Neural-network predictions for materials that may not exist (not first-principles results):

Mn3Ta6O11 (P-3m1) was studied in ML-r2SCAN+U+rVV10 and HSE06, where its ion-clamped dielectric constant equals 6.6.

Within ML-r²SCAN, Zr5AuBi3(10-11) (P6_3/mcm) is found to have an E_vac − EF of 3.7 eV.